## Tl$_{3}$Zn$_{8}$InAs$_{4}$ in R$\bar{3}$m, #166
ML-DFT (r2SCAN) results
formation energy from the elements: -0.1 eV/atom

## BaPtAl$_{6}$ in Imm2, #44
ML-DFT (r2SCAN) results
formation energy from the elements: -0.5 eV/atom